Approximate values from a learned model for known or invented materials

| Formula | Functional | Remark | Density [g/cm³] |
|---|---|---|---|
| amorphous Pd4Te82Se14 (at.%) | ML-r²SCAN+rVV10 | a learned potential made the glass | 5.65 |
| amorphous P0.79La0.12B0.09O0.83N0.97 | ML-r²SCAN+rVV10 | a learned potential made the glass | 3.32 |
| amorphous Ge7Sb45Te16Se32 (at.%) | ML-r²SCAN+rVV10 | a learned potential made the glass | 5.53 |
| amorphous (Al2O3)0.399(HfO2)0.462(SiO2)0.14 | ML-r²SCAN+rVV10 | a learned potential made the glass | 5.56 |
| amorphous Ge47Sb16Zn10Zr27 | ML-r²SCAN+rVV10 | a learned potential made the glass | 6.38 |
| amorphous Nb62Zr25Al9Cu4 (at.%) | ML-r2SCAN | a learned potential made the glass | 7.37 |
| amorphous In2O3–ZnO–SnO2 (25.8 mol% In2O3, 51.6 mol% ZnO, 22.6 mol% SnO2) | ML-r²SCAN+rVV10 | a learned potential made the glass | 6.44 |
| amorphous Ca84Si16 oxide | ML-r²SCAN+rVV10 | a learned potential made the glass | 2.92 |
| amorphous Co60Zr22Fe18 (at.%) | ML-r2SCAN | a learned potential made the glass | 8.05 |
| amorphous P73Ca27 oxynitride with 18% N | ML-r²SCAN+rVV10 | a learned potential made the glass | 2.82 |
| amorphous W79La18Ta3 (at.%) | ML-r2SCAN | a learned potential made the glass | 14.31 |
| amorphous Ge25Se53Ti22 | ML-r²SCAN+rVV10 | a learned potential made the glass | 4.50 |
| amorphous La58Co42 oxynitride with 44% N | ML-r²SCAN+rVV10 | a learned potential made the glass | 6.11 |
| amorphous Sc43Ge9Se20S28 | ML-r²SCAN+rVV10 | a learned potential made the glass | 4.00 |
| amorphous Zr83Al14P3 (at.%) | ML-r2SCAN | a learned potential made the glass | 6.10 |
| amorphous Ga95Sb5 oxide | ML-r²SCAN+rVV10 | a learned potential made the glass | 5.34 |